cubic V3Si(110)/zircon-type GdVO4(110) contact by ML-r²SCAN+rVV10 with HSE06 band edges (remark: this method failed a lab check; 4f levels left out) → electron injection barrier 0.5 eV
R-3m HgIn(01-12) on Aea2 Si2CN4(100) by ML-r²SCAN+rVV10 with HSE06 band edges (remark: this method failed a lab check) → electron injection barrier 3.3 eV
cubic ScAl3(100)/orthorhombic Ba2ZnAs2(110) contact, fit 2 by ML-r²SCAN+rVV10 with HSE06 band edges (remark: this method failed a lab check) → electron injection barrier 0.4 eV
trigonal Co2AlSi2(11-20)/orthorhombic Ba2ZnAs2(010) contact by ML-r²SCAN+rVV10 with HSE06 band edges (remark: this method failed a lab check) → electron injection barrier 0.4 eV
P63/mmc Ti(0001) on C2/m In2Si2O7(110) by ML-r²SCAN+rVV10 with HSE06 band edges (remark: this method failed a lab check) → electron injection barrier 0.2 eV
Mn5Si3-type Y5Si3(10-10)/tetragonal AgAlS2(101) contact by ML-r²SCAN+rVV10 with HSE06 band edges (remark: this method failed a lab check) → electron injection barrier 0.9 eV
orthorhombic BaPd(010)/cubic ZnSe2(100) contact by ML-r²SCAN+rVV10 with HSE06 band edges (remark: this method failed a lab check) → electron injection barrier 0.8 eV
cubic Fe(110)/cubic ZrO2(111) contact by ML-r²SCAN+rVV10 with HSE06 band edges (remark: this method failed a lab check) → electron injection barrier 1.3 eV
R32 Ni3Se2(01-12) on Pnma SrTa2O6(100) by ML-r²SCAN+rVV10 with HSE06 band edges (remark: this method failed a lab check) → electron injection barrier 0.9 eV
trigonal Ag2F(01-11)/monoclinic Ga4GeO8(20-1) contact by ML-r²SCAN+rVV10 with HSE06 band edges (remark: this method failed a lab check) → electron injection barrier -0.1 eV
Fm-3m Au(111) on R3c BiFeO3(11-20) by ML-r²SCAN+rVV10 with HSE06 band edges (remark: this method failed a lab check) → electron injection barrier 1.3 eV
cubic ScPt3(110)/rhombohedral LaCuO2(01-12) contact by ML-r²SCAN+rVV10 with HSE06 band edges (remark: this method failed a lab check) → electron injection barrier 1.7 eV